Estimates for ideal, clean interfaces

ML-predicted r²SCAN+rVV10 gives the Pnma HfSi(210)/P2₁/c TaON(100) interface (remark: this method failed a lab check: work of separation) a work of separation of 1.9 J/m².

ML-predicted r²SCAN+rVV10 predicts that Ca(001) in contact with Mo₂C(110) (remark: this method has passed no lab check, and failed one on pairs that react) has a work of separation of 2.5 J/m².

ML-predicted r²SCAN+rVV10 gives the P4/mmm CoPt(001)/I4₁/a BaMoO₄(112) interface (remark: this method failed a lab check: work of separation) a work of separation of 1.1 J/m².

ML-predicted r²SCAN+rVV10 predicts that the P6₃/mmc V₂AlC(0001)/Fm-3m NiSi₂(111) interface has a work of separation of 4.1 J/m².

ML-predicted r²SCAN+rVV10 gives the P-6m2 NbN(10-10)/Fd-3m PrMg₂(111) interface a work of separation of 2.6 J/m².

ML-predicted r²SCAN+rVV10 predicts that the I4/mmm In(001)/Pnma Ni₂Ge(100) interface has a work of separation of 2 J/m².

ML-predicted r²SCAN+rVV10 gives AgMg(110) in contact with Ta₂C(01−11) (remark: this method has passed no lab check, and failed one on pairs that react) a work of separation of 2.3 J/m².

ML-predicted r²SCAN+rVV10 gives Pm-3m YPd3(100) on P63/mmc BaAgP(10-10) (remark: this method failed a lab check: work of separation) a work of separation of 1.9 J/m².

ML-predicted r²SCAN+rVV10 gives Pm-3m TbZn(111) on Fm-3m Cu(111) a work of separation of 2.7 J/m².

ML-predicted r²SCAN+rVV10 predicts that R-3c Zr3O(11-23) on I-42m Cu2CdSiTe4(001) (remark: this method failed a lab check: work of separation) has a work of separation of 2.2 J/m².

ML-predicted r²SCAN+rVV10 predicts that I4/mmm Ca4As2O(001) on Pm-3m KMgF3(100) has a work of separation of 0.6 J/m².

ML-predicted r²SCAN+rVV10 gives the Fm-3m Mg₂Sn(110)/I4/mmm Ba₂HfS₄(001) interface a work of separation of 0.6 J/m².